Estimated by a model fitted to DFT

Compound & Space group & System & Method & Remark & Result \\
\hline
zinc-blende InP & - & nearest-neighbour configuration of interstitial H and I at a site normally held by P & ML-HSE06 & shallow levels aren't counted & transition level above valence band (+3/+1) 0.48 eV \\
diamond cubic Si & - & nearest-neighbour pair of an interstitial Cl atom and an interstitial Ni atom & ML-HSE06 & - & binding energy for all-neutral constituents 0.32 eV \\
YF3 & Pnma & interstitial Cr, q = +2, orthorhombic & estimated r2SCAN & - & migration barrier 1.43 eV \\
HfO2 & Pca21 & Ta at a Hf site next to Ti replacing a Hf atom & ML-HSE06 & shallow levels aren't counted & 0/-1 level, VBM-referenced 4.82 eV \\